# Approximate values from a learned model for known or invented materials

cubic GaP (110)/TiO₂ (110) (P4₂/mnm) interface; ML-r²SCAN+rVV10 with HSE06 band edges; ΔEv (GaP relative to TiO₂) 2.3 eV